Estimated by a model fitted to DFT

When a phosphorus substitutional on hafnium neighboring an yttrium substitutional on hafnium in monoclinic HfO2 is calculated with ML-hybrid DFT (HSE06), the association energy (> 0 is attractive) for Fermi level at the host's own trapped hole's level is 0.7 eV.
When a magnesium substitutional on gallium neighboring a tantalum substitutional on gallium in wurtzite GaN is calculated with ML-predicted hybrid DFT (HSE06), the association energy (> 0 is attractive) for p-type limit, EF = Ev is 0.9 eV.
When Ge on Si's site next to a vacancy of Si in diamond cubic Si (Fd-3m) is calculated with ML-estimated hybrid DFT (HSE06), the association energy (> 0 is attractive) for Ge_Si^{0} + V_Si^{2-} ⇌ (Ge_Si–V_Si)^{2-} is 0.39 eV.
When a lanthanum substitutional on gallium neighboring a tin substitutional on gallium in monoclinic Ga2O3 is calculated with ML-hybrid DFT (HSE06), the association energy (> 0 is attractive) for EF = Ev + Eg/2 is -0.02 eV.
We ran estimated hybrid DFT (HSE06) on a sodium substitutional on cadmium neighboring interstitial carbon in zinc blende CdTe and found that its association energy (> 0 is attractive) for p-type limit, EF = Ev is 1.02 eV.
When a bromine substitutional on oxygen neighboring a carbon substitutional on oxygen in HfSiO4 (I4_1/amd) is calculated with ML-predicted hybrid DFT (HSE06), the association energy (> 0 is attractive) for Br_O^{-} + C_O^{2-} ⇌ (Br_O–C_O)^{3-} is 0.07 eV.
We ran ML-hybrid DFT (HSE06) on P on O's site next to interstitial Na in cubic Y2O3 (Ia-3) and found that its association energy (> 0 is attractive) for P_O^{0} + Na_i^{+} ⇌ (P_O–Na_i)^{+} is 0.23 eV.
When a chlorine substitutional on oxygen neighboring a silicon substitutional on zinc in wurtzite ZnO is calculated with estimated hybrid DFT (HSE06), the association energy (> 0 is attractive) for Cl_O^{+} + Si_Zn^{2+} ⇌ (Cl_O–Si_Zn)^{3+} is -1.72 eV.